Estimates, from a fitted model

Columns: ML-estimated band gap [eV]; ML-estimated thermal conductivity k [W/(m K)]; ML-estimated Debye temperature θ_D [kelvin]; ML-estimated volume per atom [Å³ per atom]; ML-estimated high-frequency dielectric constant
Ag6AsO5Cl 1.79 0.74 187 15.79 4.62
CaP3 (Pm-3m, #221) 1.00 3.67 365 20.0 9.9
Li4SrCs9Sb5 1.17 0.52 125 41.1 6.2
SiSbSe0.2S2.8 1.84 1.16 222 24.2 7.6
LuCs2Se8 1.71 0.50 150 32.1 5.8
La4Mn2Zn2Sb2O15 2.64 2.12 414 13.07 4.08
Be2Dy2Si4O13 7.63 3.92 597 11.35 2.86
K2Gd2Cl6 1.73 1.95 189 29.0 3.27
BaLaGe2Te6 0.84 0.468 167 33.9 9.5
SrAg2SnSe4 1.23 0.494 164 26.5 7.5
Sb2Te1.22Se1.78 0.38 0.93 181 29.1 35.5
MnN2 1.89 15.5 490 10.95 8.1
Ti0.8202Hf0.1447P0.068O1.967 (I41/amd, #141) 3.18 3.31 544 11.37 5.4
Mn4Zn3Te3Se2S2 1.98 1.84 219 24.7 6.7
ZnCa2O2Cl2 4.21 2.91 380 16.58 3.43
Cs2PCS2OF5 4.93 0.61 154 21.5 2.28